A fitted model's guesses for real and hypothetical materials.

Fe7AlO12 (space group P-1), (01-1) surface / ML-r²SCAN / ionization potential (IP): 5.89 eV